## Ba3HfSe5 in C2/c
ML-r2SCAN meta-GGA results
shear modulus: 20.3 GPa

## Al3 As2 Co8 Si3 in Pm
ML-r2SCAN meta-GGA results
shear modulus: 100 GPa

## W5IrC4 in P-6m2
ML-r2SCAN meta-GGA results
shear modulus: 239 GPa

## Be13Si3B6C2 in I-43m
ML-r2SCAN meta-GGA results
shear modulus: 184 GPa

## C2 Ca2 Ge1 in Cmce
ML-r2SCAN meta-GGA results
shear modulus: 43.1 GPa

## Al7 Cu2 La2 Rh1 in Pm-3m
ML-DFT-LDA results
shear modulus: 63 GPa

## ordered Mg0.5Zn2.5Ir in Amm2
ML-r2SCAN meta-GGA results
shear modulus: 49 GPa

## Co3 Ir1 Rh2 V2 in I-42m
ML-r2SCAN meta-GGA results
shear modulus: 108 GPa

## WNiPt3 in C2/c
ML-r2SCAN meta-GGA results
shear modulus: 112 GPa

## B1 In2 S2 Y7 in Cmcm
ML-r2SCAN meta-GGA results
shear modulus: 41.0 GPa

## Ba1 O4 Yb2 in Pnma
ML-r2SCAN+rVV10 results
shear modulus: 70 GPa

## BiB3S6 in P1
ML-r2SCAN+rVV10 results
shear modulus: 33.4 GPa